Estimates for ideal, clean interfaces

According to ML-estimated r²SCAN+rVV10, Pm-3m Ni3Ge(100) on F-43m BAs(100) (remark: this method failed a lab check: work of separation) has a work of separation per unit area of 4.12 J/m^2.
According to ML-estimated r²SCAN+rVV10, R-3m Sb2Te3(0001) on Pnnm RuSb2(010) has a work of separation per unit area of 0.36 J/m^2.
At the ML-estimated r²SCAN+rVV10 level, P63/mmc ZrNi3(0001) on P21/c La2Si2O7(001) (remark: this method failed a lab check: work of separation) shows a work of separation per unit area of 1.64 J/m^2.
According to ML-estimated r²SCAN+rVV10, I-42d CdSiAs2(101) on Fm-3m SrF2(110) has a work of separation per unit area of 0.34 J/m^2.